CoZn13 on AlGaN2(0001) by ML-r2SCAN with HSE06 band edges (remark: this method failed a lab check) -> n-type Schottky barrier 1.75 eV
Hf₂Au on β-Ga₂O₃(2̄01) by ML-r2SCAN with HSE06 band edges (remark: this method failed a lab check) -> n-type Schottky barrier -0.33 eV
ZrNi₃ on AlGaSb₂(110) by ML-r2SCAN with HSE06 band edges (remark: this method failed a lab check) -> n-type Schottky barrier 0.35 eV
Pd₂Ga on Ge(100) by ML-r2SCAN with HSE06 band edges (remark: this method failed a lab check) -> n-type Schottky barrier 0.62 eV
WC on SiGe(110) by ML-r2SCAN with HSE06 band edges (remark: this method failed a lab check) -> n-type Schottky barrier 0.60 eV
TiZn₃ on Si(111), with Li segregation by ML-r2SCAN with HSE06 band edges (remark: this method failed a lab check) -> n-type Schottky barrier 0.31 eV
Y₅Si₃ on 4H-SiC(0001) by ML-r2SCAN with HSE06 band edges (remark: this method failed a lab check) -> n-type Schottky barrier 1.07 eV
Nb₃Rh on InGaP₂(001) by ML-r2SCAN with HSE06 band edges (remark: this method failed a lab check) -> n-type Schottky barrier 0.76 eV
MgAg on GaP(110) by ML-r2SCAN with HSE06 band edges (remark: this method failed a lab check) -> n-type Schottky barrier 1.28 eV
PtAl2 on Si(001), with segregated La by ML-r2SCAN with HSE06 band edges (remark: this method failed a lab check) -> n-type Schottky barrier 0.47 eV
HfNi₂Si₂ on Cd₂SeTe(001) by ML-r2SCAN with HSE06 band edges (remark: this method failed a lab check) -> n-type Schottky barrier 0.11 eV
CoAl on SiGe(110) by ML-r2SCAN with HSE06 band edges (remark: this method failed a lab check) -> n-type Schottky barrier 0.62 eV
Mg₃La on AlGaN₂(0001̄) by ML-r2SCAN with HSE06 band edges (remark: this method failed a lab check) -> n-type Schottky barrier 1.48 eV
Nb₃In on β-Ga₂O₃(100) by ML-r2SCAN with HSE06 band edges (remark: this method failed a lab check) -> n-type Schottky barrier 0.34 eV
Be on β-Ga₂O₃(001) by ML-r2SCAN with HSE06 band edges (remark: this method failed a lab check) -> n-type Schottky barrier -0.22 eV
LaPt₅ on GaN(0001̄) by ML-r2SCAN with HSE06 band edges (remark: this method failed a lab check) -> n-type Schottky barrier 2.10 eV
VB2 on GaP(001) by ML-r2SCAN with HSE06 band edges (remark: this method failed a lab check) -> n-type Schottky barrier 1.13 eV
Y on 6H-SiC(0001) by ML-r2SCAN with HSE06 band edges (remark: this method failed a lab check) -> n-type Schottky barrier 0.89 eV
ZrNi₂Si₂ on Ge(100) by ML-r2SCAN with HSE06 band edges (remark: this method failed a lab check) -> n-type Schottky barrier 0.60 eV
PtTe2 on CdSe(10-10) by ML-r2SCAN with HSE06 band edges (remark: this method failed a lab check) -> n-type Schottky barrier 0.30 eV
Sc₅Si₃ on H-terminated diamond(110) by ML-r2SCAN with HSE06 band edges (remark: this method failed a lab check) -> n-type Schottky barrier 4.73 eV
YAs on AlGaN2(10-10) by ML-r2SCAN with HSE06 band edges (remark: this method failed a lab check) -> n-type Schottky barrier 1.91 eV
VNi₃ on AlGaN₂(0001̄) by ML-r2SCAN with HSE06 band edges (remark: this method failed a lab check) -> n-type Schottky barrier 2.01 eV
Er₅Si₃ on ZnO(0001̄) by ML-r2SCAN with HSE06 band edges (remark: this method failed a lab check; 4f levels left out) -> n-type Schottky barrier -0.13 eV
PdH on GaAs(100) by ML-r2SCAN with HSE06 band edges (remark: this method failed a lab check) -> n-type Schottky barrier 0.67 eV
Ni₂Ga₃ on Si(100) by ML-r2SCAN with HSE06 band edges (remark: this method failed a lab check) -> n-type Schottky barrier 0.54 eV
Ti₃SiC₂ on F-terminated diamond(111) by ML-r2SCAN with HSE06 band edges (remark: this method failed a lab check) -> n-type Schottky barrier 1.07 eV
MgY on c-BN(001) by ML-r2SCAN with HSE06 band edges (remark: this method failed a lab check) -> n-type Schottky barrier 3.32 eV
La₂Ni₃ on CdZnTe₂(001) by ML-r2SCAN with HSE06 band edges (remark: this method failed a lab check) -> n-type Schottky barrier 0.08 eV
LaPb₃ on Cd₂SeTe(001) by ML-r2SCAN with HSE06 band edges (remark: this method failed a lab check) -> n-type Schottky barrier -0.35 eV
Pd2Ge on ZnS(001) by ML-r2SCAN with HSE06 band edges (remark: this method failed a lab check) -> n-type Schottky barrier 1.72 eV
IrO₂ on H-terminated diamond(111) by ML-r2SCAN with HSE06 band edges (remark: this method failed a lab check) -> n-type Schottky barrier 4.88 eV